None of the values below was calculated or measured; each is a machine-learned estimate of what the named method would yield. Some random noise has been added.

Estimated HSE06 | a complex of the Fe_i defect and an extra Ru atom between lattice sites at nearest-neighbour separation in Si | neutral-pair binding energy | about 1.30 eV
In the case of a defect pair in Si with Ca substituting for Si next to an interstitial Pt atom, the binding energy (cost of moving the two defects far apart, all species neutral) from estimated HSE06 is 2.66 eV.
For a system consisting of Bi at a site normally held by As paired with Na at an interstitial site at nearest-neighbour distance in AlAs, the estimated HSE06 association energy (energy released on pairing, with all species neutral) is 0.4 eV.
Based on estimated r2SCAN+rVV10, the relaxed work of separation for fluorite-type CaF2(111) coated with Rh(001), with 10.8 atoms/nm² of O at the boundary (remark: this method failed a lab check: a work of adhesion's change between two substrates) is estimated at 0.3 J/m².
Modelling Zn substituting for Si sitting between the amorphous Hf0.6Mg0.4O1.6 film and the Si(001) surface (remark: an idealized interface; a learned potential made the glass) with estimated r2SCAN, one finds that the segregation energy per atom (most stable interface position minus a position inside the semiconductor) is 0.1 eV.
Applied to the Lu/Si(111) heterointerface hosting the Zn_Si substitutional defect (remark: an idealized interface), estimated r2SCAN gives the segregation energy as -2.46 eV.
For a system consisting of the nearest-neighbour pair of substitutional W and the Na-on-Ge substitution in Ge (Fd-3m), the estimated HSE06 defect-pair binding energy (all species neutral, positive for attraction) is 2.1 eV.
This section concerns the Mg2Bi2V cluster in germanium, whose overall cluster binding energy (all species neutral, positive when more stable than the fully separated parts) in estimated HSE06 is 5.6 eV.
Next is the interface between CuAu(101) and WO3(001) (monoclinic tungsten trioxide structure) containing C at a coverage of 0.88 ML (remark: this method failed a lab check: a work of adhesion's change between two substrates), where estimated r2SCAN+rVV10 puts the work of separation (relaxed, with the impurity staying on whichever surface gives the lower energy) at about 0.6 J/m².
This section concerns the Sn(100)/TaC(001) (rock salt structure) junction incorporating S at 6.4 atoms per nm² (remark: not checked against measurements), whose relaxed work of separation in estimated r2SCAN is 0.5 J/m2.
Estimated HSE06 | W on the Cu sublattice and the C-on-O substitution on neighbouring sites in cuprite Cu2O | pairing energy (isolated neutral defects minus neutral pair, positive if bound) | 2.1 eV
Question: For the first-neighbour pair formed by Mg at a site normally held by Zn and In at a site normally held by Zn in zinc-blende ZnTe, what is the pair binding strength (energy by which the neutral pair lies below its separate neutral constituents) in estimated HSE06? Answer: 0.7 eV.
Density functional theory with estimated HSE06 puts the binding energy (drop in energy from two distant neutral defects to one neutral pair) for O occupying one Si site with Mn at a site normally held by Si as its nearest neighbour in SiGe at about 1.6 eV.
